A fitted model's guesses for materials that may not exist (not calculations).

1. LaSb3O9 (Cmcm), Mo on Sb's site: ML-r2SCAN with HSE06 band edges (remark: further charges may be stable) (0/1+) defect level above the top of the valence band 2.79 eV
2. TaB/Si(001): ML-r2SCAN with HSE06 band edges (remark: this method failed a lab check) n-type Schottky barrier height 0.48 eV
3. Ru3Sc3SiSb2 (P-62m): ML-r2SCAN predicted band-gap energy 0.00 eV
4. Cu2V2O7 (Fdd2), V migration by the vacancy mechanism, charge: 2, path: the easiest: ML-r2SCAN on a learned potential's paths migration energy ΔEm 1.73 eV
5. Si3GeTe4 (Ccc2), neutral Si vacancy, Si-rich: ML-r2SCAN+rVV10 formation energy E_f 0.41 eV
6. β-Al0.25Ga1.75O3/β-In0.5Ga1.5O3 interface (substrate: β-Ga2O3(010)): an ML model of a dielectric-dependent hybrid + spin-orbit coupling (remark: this method failed a lab check) valence band offset Ev(β-Al0.25Ga1.75O3) − Ev(β-In0.5Ga1.5O3) -0.02 eV
7. NbLi7Se6 (R3), Zr incorporated on the Nb sublattice, optimal growth conditions for forming the defect: ML-r2SCAN with HSE06 band edges (remark: further charges may be stable) defect formation enthalpy with the Fermi energy at midgap 0.11 eV
8. CaCoSi2 (Pbcm): ML-r2SCAN rigidity modulus 65 GPa
9. RuSn6Sr17O36 (001) (P1): ML-r2SCAN E_surf 0.78 J/m2
10. Cu2GeTe3(121)/orthorhombic perovskite BaTiO3(100): ML-r2SCAN+rVV10 (remark: this method failed a lab check) interface separation energy 0.55 J/m2
11. Pbam PbZrO3(001) on P63/mmc MoTe2(0001): ML-r2SCAN+rVV10 (remark: this method failed a lab check) interface separation energy 0.47 J/m2
12. LaCr2Al2 (I4/mmm), (114) surface: ML-r2SCAN workfunction 3.55 eV
13. C4H6AgN3 (I-42d): ML-r2SCAN+rVV10 mh* 3.9 m_e
14. Ag3YB2O6 (Pnnm): ML-HSE06 ε∞ 3.62
15. La4O4Se3(110)/Bi2Te2Se(0001) stack, lattice match 2: ML-r2SCAN+rVV10 with HSE06 band edges valence band offset Ev(La4O4Se3) − Ev(Bi2Te2Se) 0.27 eV
16. Mo2K2O7 (C2/m): ML-HSEsol predicted band-gap energy 5.29 eV